* Hg0.25Mg0.75Se0.75Te0.25/Hg0.5Cd0.5Se on InAs(001): ML-HSE06 with spin–orbit coupling (remark: this method failed a lab check) ΔE_v (Hg0.25Mg0.75Se0.75Te0.25 relative to Hg0.5Cd0.5Se) -0.3 eV
* Mg3ZnGa2SiN6 (P1): ML-r2SCAN static dielectric constant ε_0 9